Rough figures, taken from calculations and perturbed at random.

Modelling diffusion of zinc-site copper via zinc vacancies in zinc-blende ZnTe (F-43m, q = -2, unpaired electrons: 1) (remark: At the lowest form or the saddle a carrier is only weakly bound, and spreads over much of the supercell) with approximate r²SCAN, one finds that the Em (3D) is about 1.4 eV.
With the approximate HSE functional, the migration barrier in the (0 0 1) plane for Sb_i migration in tetragonal SnO (P4/nmm, q = -1) works out to 0.73 eV.
Estimated migration barrier height along [0 0 1] for vanadium migration by the interstitial mechanism in Ga2O3 (C2/m, β-phase, charge +3, unpaired electrons: 2) (remark: In r2SCAN a form with the displaced host atom further from the guest, or the host further rearranged, lies up to 0.2 eV below the lowest compact form) (approximate r²SCAN): about 0.72 eV.
Note that the approximate HSE Em (3D) for S_i migration in diamond-cubic C (Fd-3m, q = 0) is 3.7 eV.
In this work, the Em (3D) for diffusion of nickel-site cobalt via nickel vacancies in fcc Ni (Fm-3m) at the approximate r²SCAN level is 1.4 eV.
Going by approximate r²SCAN, the Em (3D) for Au migration by the vacancy mechanism in Ni (Fm-3m, fcc, on Ni's site, paired with a vacancy of Ni) should be about 1.05 eV.
This section concerns diffusion of magnesium-site lithium via magnesium vacancies in rock-salt MgO (Fm-3m, q = -3) (remark: The guest and the vacancy have formal charges of one sign, so they may repel, and be kept together only by the definition), whose Em (3D) in approximate HSE is 1.41 eV.
Approximate r²SCAN puts the Em (3D) for Si migration by the vacancy mechanism in Ge (Fd-3m, diamond-cubic, on Ge's site, paired with a vacancy of Ge, charge -2, unpaired electrons: 2) (remark: The lowest form has the vacancy as far from the guest as the definition allows, so they may repel, and be kept together only by the definition; At the lowest form or the saddle a carrier is only weakly bound, and spreads over much of the supercell; If the spin changes on the way, to 0 unpaired electrons, the barrier in r2SCAN could be as low as 0.39 eV; If the spin changes on the way, to 0 unpaired electrons, the barrier in HSE06 could be as low as 0.41 eV) at about 0.47 eV.
